{"compound": "CeZnSbN", "space_group": "P4/nmm", "system": "N migration by the interstitial mechanism, path: the easiest", "method": "ML-r2SCAN on a learned potential's paths", "migration energy [eV]": 0.66}
{"compound": "Zn3P2", "space_group": "Ia-3", "system": "Zn migration by the interstitial mechanism, charge: 2, path: the easiest", "method": "ML-HSE06 on a learned potential's paths", "migration energy [eV]": 0.46}
{"compound": "As3Se4", "space_group": "R-3", "system": "V_Se migration, path: the easiest", "method": "ML-r2SCAN on a learned potential's paths", "migration energy [eV]": 0.77}
{"compound": "HfO3Ra", "space_group": "P4mm", "system": "interstitial Ra (Ra_i) diffusion, ion charge: 2, path: the easiest", "method": "ML-r2SCAN on a learned potential's paths", "migration energy [eV]": 0.40}
{"compound": "Cu3GeS4", "space_group": "R3", "system": "V_Cu migration, ion charge: 1, path: the easiest", "method": "ML-r2SCAN on a learned potential's paths", "migration energy [eV]": 0.75}
{"compound": "C14 Ir2Mg", "system": "interstitial Ir (Ir_i) diffusion, path: the easiest", "method": "ML-r2SCAN on a learned potential's paths", "migration energy [eV]": 0.92}
{"compound": "Ba3Mo2O9", "space_group": "C2/c", "system": "V_Ba migration, ion charge: 2, path: the easiest", "method": "ML-r2SCAN on a learned potential's paths", "migration energy [eV]": 1.01}
{"compound": "MnCoGe", "space_group": "Pnma", "system": "Co migration by the interstitial mechanism, path: the easiest", "method": "ML-r2SCAN on a learned potential's paths", "migration energy [eV]": 0.87}
{"compound": "Ca4YO5", "space_group": "I4/mmm", "system": "O migration by the interstitial mechanism, path: the easiest", "method": "ML-r2SCAN on a learned potential's paths", "migration energy [eV]": 0.93}
{"compound": "CaO10Sn2SrTi2", "space_group": "P-1", "system": "V_Ca migration, ion charge: 2, path: the easiest", "method": "ML-HSE06 on a learned potential's paths", "migration energy [eV]": 2.81}
{"compound": "Zr2FePdSb2", "space_group": "I-42d", "system": "Sb migration by the interstitial mechanism, path: the easiest", "method": "ML-r2SCAN on a learned potential's paths", "migration energy [eV]": 1.22}
{"compound": "HgZn4Te5", "space_group": "R3m", "system": "Zn migration by the vacancy mechanism, charge: 2, path: the easiest", "method": "ML-r2SCAN on a learned potential's paths", "migration energy [eV]": 1.24}
{"compound": "Ni2RuZn4", "space_group": "I4/mmm", "system": "interstitial Zn (Zn_i) diffusion, path: the easiest", "method": "ML-r2SCAN on a learned potential's paths", "migration energy [eV]": 0.61}
{"compound": "Ra4Zr3TiO12", "space_group": "I4mm", "system": "Ra migration by the vacancy mechanism, charge: 2, path: the easiest", "method": "ML-HSE06 on a learned potential's paths", "migration energy [eV]": 4.09}
{"compound": "HCoPaO4", "space_group": "Imma", "system": "H migration by the interstitial mechanism, charge: 1, path: the easiest", "method": "ML-r2SCAN+U on a learned potential's paths", "migration energy [eV]": 0.46}
{"compound": "FeLaO3", "space_group": "Pnma", "system": "V_La migration, ion charge: 3, path: the easiest", "method": "ML-r2SCAN on a learned potential's paths", "migration energy [eV]": 3.28}